Note: every value here is a machine-learned estimate of the named method's result; none was calculated or measured. Some random noise has been added.

The entry for Ni on Ge's site next to interstitial C in diamond-cubic Ge (Fd-3m) records the estimated HSE06 pair binding energy for neutral pair from neutral constituents (positive if bound) as about 1.83 eV.
The estimated HSE06 prediction for the binding energy (positive if they attract) (between neutral defects) of a Ti–vacancy defect pair (Ti_Si–V_Si) in elemental silicon (Si) is 2.80 eV.
This section concerns the defect in α-Ge made by adding the N_i defect to a vacancy whose nearest neighbours include one C (remark: all defects neutral), whose binding energy of the added interstitial in estimated HSE06 is 3.2 eV.
Estimated HSE06 | P on Si's site next to Zr on Ge's site in zinc-blende SiGe (F-43m, an ordered alloy) | binding energy (neutral pair from neutral constituents, > 0 is attractive) | 1.4 eV
In the case of a vacancy whose nearest neighbours include one P and two Sb in α-germanium, the total binding energy (energy released on assembling the neutral cluster from isolated neutral defects) from estimated HSE06 is 4.2 eV.
Applied to a complex of one vacancy and one Bi and two Al on adjoining lattice sites in diamond-cubic Ge (Fd-3m), estimated HSE06 gives the overall cluster binding energy (all species neutral, positive when more stable than the fully separated parts) as 2.6 eV.
In estimated HSE06, the binding energy (positive if they attract) (between neutral defects) associated with an As–Ru defect pair (As_Ge–Ru_Ge) in zinc-blende Si0.5Ge0.5 (F-43m, ordered alloy phase) is 1.2 eV.
For the E_bind for neutral defects (> 0 is attractive) of a vacancy neighboring Ru at an interstitial site (V_Si–Ruᵢ) in silicon-I, estimated HSE06 yields 3.9 eV.
The binding energy (neutral defects, isolated defects minus complex) that estimated HSE06 assigns to a pair made of interstitial C and interstitial Pt in diamond-cubic Ge is about 1.21 eV.
Question: For the B–B complex (Bᵢ–B_Ge) in zinc-blende Si₀.₅Ge₀.₅ (F4̄3m, chemically ordered alloy), what is the E_bind (positive = bound) for neutral pair from neutral constituents in estimated HSE06? Answer: 1.97 eV.
Note on a defect pair of substitutional beryllium and a fluorine interstitial defect in diamond cubic Si (Fd-3m): pair binding energy (energy released on pairing) for neutral pair from neutral constituents with estimated HSE06 is about 1.9 eV.
What does estimated HSE06 give for the trapping energy (energy released when the neutral cluster binds one more neutral interstitial) of a vacancy decorated with three Sn on adjacent substitutional sites in Si (silicon) with interstitial W attached? about 2.5 eV.
Next is the vacancy-centred N4V cluster in diamond cubic silicon (Fd-3m) (remark: all defects neutral), where estimated HSE06 puts the total binding energy at about 10.6 eV.
